The standard ML-estimated refractive index n of Cs₂Mn₂S₃O₁₂ is 1.7.

Mn₃B₂N₆ [Pnnm, #58] — ML-estimated index n: 2.28